About these data: all values are estimated by a machine-learned model of the named method and are neither calculated nor measured. Some random noise has been added.

According to surrogate r2SCAN, the segregation energy (final minus initial energy as the dopant leaves the semiconductor interior for the best interface site) for a substitutional P atom at the interface of a-Y0.8Sr0.2O1.4 on Si(001) (remark: an idealized interface; a learned potential made the glass) equals -0.8 eV.
For the Co interstitial at the boundary between SiGe(110) and a film of Hf4CuSi4 (relaxed from COD 7213544) (remark: an idealized interface), surrogate r2SCAN gives the bulk-to-interface segregation energy as -3.1 eV.
For the (v_{Ga} + Fᵢ) complex in GaSb (gallium antimonide), the binding energy of the complex (neutral pair from neutral constituents, energy released on pairing) at the surrogate HSE06 level of theory is 1.14 eV.
Result for a S-for-O substitution paired with an interstitial vanadium atom in bixbyite In₂O₃ (Ia-3, cubic), surrogate HSE06 level, E_bind for neutral pair from neutral constituents (positive means attraction): 0.0 eV.
For reference, the surrogate HSE06 binding energy of the complex (isolated defects minus complex) for neutral defects for a complex of a scandium interstitial and a silicon dopant on an indium site (Sc_i–Si_In) in CuAu-I ordered In0.5Ga0.5As (alloy in an ordered configuration) is -0.2 eV.
The table lists the surrogate r2SCAN impurity-modified work of separation for Cu(111) on TiSi-ended Ti5Si3(10-11) with 4.1 atoms of H per square nanometre between them (remark: not checked against measurements) as about 2.42 J m⁻².
The predicted binding energy Eb (energy cost of separating the pair) for neutral defects for the Sb-Mn pair (Sb_Ge–Mn_i) in Ge, using surrogate HSE06, is 0.45 eV.
The predicted interfacial work of separation (both surfaces relaxed, impurity retained by the one that binds it more strongly) for Al3Sc(111) deposited over O at 0.19 monolayer coverage on B-ended VB2(0001) (remark: this method has passed no lab check, and failed one on pairs that react), using surrogate r²SCAN+rVV10, is 2.93 J m⁻².
The table lists the surrogate r2SCAN dopant segregation energy for a single vanadium interstitial at an interface site in the LaSi2 (ThSi2 type)/SiGe(001) stack (remark: an idealized interface) as about -1.5 eV.
Surrogate HSE06 puts the pair dissociation energy (energy needed to split the neutral pair into isolated neutral defects) for the Na adatom in the first coordination shell of an added Co atom on top of the layer in WSe2 monolayer at 1.5 eV.
Method: surrogate r2SCAN; property: dopant segregation energy; structure: an interface between In and Ge(111) containing a substitutional S atom (remark: an idealized interface); value: -1.95 eV.
For a pair made of As at the Ge position and vanadium in an interstitial position in zincblende SiGe (ordered alloy structure), the binding energy E_b (isolated defects minus complex) for neutral defects expected from surrogate HSE06 is 0.5 eV.
The surrogate r²SCAN+rVV10 data give the relaxed separation work for a layer of W(110) on a substrate of TiC(001) with 9.5 atoms/nm² of N sandwiched between them (remark: this method has passed no lab check, and failed one on pairs that react) as 2.0 J m⁻².
For a pair made of interstitial vanadium and copper at a substitutional site in germanium, the pairing energy (positive = bound) for neutral pair from neutral constituents at the surrogate HSE06 level of theory is 2.32 eV.
Density functional theory with surrogate HSE06 puts the E_bind (positive = bound) for neutral defects for the complex formed by substitutional cadmium and substitutional platinum in α-Ge at 0.3 eV.
The surrogate HSE06 functional places the pair binding energy for neutral defects (energy cost of separating the pair) for the manganese-bromine pair (Mn_{i}–Br_{O}) in tetragonal stannous oxide at about 0.38 eV.
The surrogate HSE06 E_bind for neutral defects (positive means attraction) for a silver dopant on a lanthanum site neighboring a bismuth dopant on an oxygen site in rhombohedral LaAlO₃ (#167) is 4.3 eV.
For reference, the surrogate HSE06 cluster binding energy (isolated neutral vacancy and dopants minus the neutral cluster) for a single S2SeV defect in diamond cubic Si (Fd3̄m) is 8.3 eV.
